Surrogate-model predictions for known or invented materials (not simulated directly)

| crystal | symmetry | functional | highest plasma frequency [eV] |
|---|---|---|---|
| CoVS2 | Pnma | ML-r2SCAN | 1.26 |
| orthorhombic Bi₂MnSc₈ | Immm | ML-r2SCAN | 2.33 |
| monoclinic Pd₂BaSb₂ | P2₁/m | ML-r²SCAN+rVV10 | 4.70 |
| tetragonal NbSi₂Pd₉ | P4/mmm | ML-r2SCAN | 3.01 |